Estimates, from a fitted model

For each compound: ML-estimated bulk modulus [GPa]; ML-estimated Debye θ [K]; ML-estimated hardness [GPa]
AlCoGa3 | 100, 365, 6.1
LaGeInCl10 | 18, 175, 1.16
Cs2NaPO4 | 39, 254, 2.32
Li4Hf3S14 | 51, 306, 3.27
KAl0.12Fe0.88O2 | 70, 381, 3.27
Pna21 RbAlHgF6 | 47, 253, 2.22
FePdO2 | 180, 428, 7.2
Co7Ru | 190, 437, 2.17